Estimated by a model fitted to DFT

ML-r2SCAN run on rock-salt ZrN, P_N–V_N pair finished: migration barrier = 4.08 eV
ML-HSE06 run on 2H-AlN, P_N-Sc_Al complex (remark: shallow levels aren't counted) finished: energy of the +3/+2 transition above the valence band top = 0.37 eV